A fitted model's guesses for known or invented materials (not calculations):

Calculations on Ag2 Ge1 O3 (Cmc2_1, No. 36) with ML-HSE06 yield a predicted Eg^dir of 1.6 eV.